Estimates for ideal, clean interfaces

- Pm-3m KHgF3(100) on Cmcm CsCuO(100): surrogate r2SCAN+rVV10 separation work 1.27 J m-2
- PtGe (101)/YGe (010) interface: surrogate r2SCAN+rVV10 separation work 2.52 J m-2
- Sr (001) on a SiO₂ (100) (rutile type) substrate: surrogate r2SCAN+rVV10 (remark: this method failed a lab check: a work of adhesion's change between two substrates) ideal work of separation (W_sep) 0.87 J m-2
- Fm-3m Co(110) on Fm-3m Al(110): surrogate r2SCAN+rVV10 separation work 4.12 J m-2
- I4/mcm CoSn2(100) on Pm-3m LaZn(111): surrogate r2SCAN+rVV10 separation work 2.42 J m-2
- KNO₃ (112̄0)/Ba₂SnO₄ (001) interface: surrogate r2SCAN+rVV10 separation work 0.38 J m-2
- Pa-3 MgSe2(110) on Fm-3m K2S(110): surrogate r2SCAN+rVV10 separation work 0.65 J m-2
- ZnTe (100)/InP (110) interface: surrogate r2SCAN+rVV10 separation work 0.65 J m-2